tantalum disilicide/4H-SiC(000-1) metal-semiconductor junction by ML-r2SCAN meta-GGA -> interface energy 2.6 J/m²
Ba on Ga2AsP(110) by ML-r2SCAN meta-GGA -> interface energy -1.8 J/m²
nickel monoboride/zinc selenide (001) metal-semiconductor junction by ML-r2SCAN meta-GGA -> interface energy 1.3 J/m²
erbium arsenide/silicon(111) metal-semiconductor junction by ML-r2SCAN meta-GGA -> interface energy 0.8 J/m²
LuSi on diamond(001) by ML-r2SCAN meta-GGA -> interface energy 3.8 J/m²
AuCu/gallium arsenide (110) metal-semiconductor junction by ML-r2SCAN meta-GGA -> interface energy 0.8 J/m²
Nb3Au2/cadmium selenide (10-10) metal-semiconductor junction by ML-r2SCAN meta-GGA -> interface energy 0.5 J/m²
YSb on Si(001), with segregated As by ML-r2SCAN meta-GGA -> interface energy 0.9 J/m²